Estimates, from a fitted model

Columns: ML-estimated lattice constant a [Å]; ML-estimated volume per atom [Å^3]
CuTi1.6Co0.4S4 (Fd-3m) = 10.1 17.61
TiI0.3Cl0.7O0.43 (R-3m) = 4.60 19.56
Cu0.65Pd1.35 (Pm-3m) = 3.25 13.87
B2Te2O7 (Fd-3m) = 8.9 12.48
NaInIr3 (Pa-3) = 7.0 16.98
ErB2IO4 (P4/mmm) = 5.28 15.16
Sc4GeC4 (P6_3mc) = 4.71 13.44
LiCoSe2 (R-3m) = 3.57 17.00
MnFeMo3S8 (P6_3mc) = 7.3 17.74
CeCu4H8 (I4/mmm) = 5.09 8.95
CsCoBF6 (Fd-3m) = 9.9 15.39
Al0.98Ga0.02 (Ia-3) = 7.1 16.90
Ho7Ir6Ge23 (P-3m1) = 6.3 18.58
ScVGaCu (F-43m) = 6.7 15.70
TiMn0.73Zn0.27O3 (R-3) = 5.58 10.97
Sr0.49Ca0.51Fe2Si2 (P-3m1) = 4.44 16.55
BaFe2As0.56Sb1.44 (I4/mmm) = 4.17 22.9
Ba5Zn5Pb (P-6m2) = 6.6 32.6
TaS0.25Se1.75 (P63/mmc) = 3.52 21.6
Co0.32Zn0.68Fe2O4 (Fd-3m) = 8.8 10.59
MnTl2Ge0.94Sn0.06Te4 (I-42m) = 8.5 30.8
Hf3Al0.2Si1.8 (P4/mbm) = 7.4 18.21
SiNF (R-3m) = 4.06 11.62
Nb4Se9Br8 (I4mm) = 9.0 26.6